Estimates, from a fitted model

Columns: ML-estimated modulus of compression [GPa]; ML-estimated Debye temperature θ_D [K]; ML-estimated formation enthalpy [eV/atom]; ML-estimated mean atomic volume [Å³/atom]
LiDyMn2Nb2F18 = 42 307 -3.3 13.91
Mo0.7Te0.3O3 = 51 395 -1.6 12.93
Ag2Sn3Bi2Te5S3 = 35 154 -0.28 28.2
BaMn4S8 = 48 302 -1.1 20.5
Sr3Fe2SeO9 = 150 445 -2.3 12.18
Mo3P0.1Sb6.9 = 120 288 -0.08 21.8
W6SnN14 = 190 394 -0.17 12.27
CeRu4In12 = 90 242 -0.26 21.6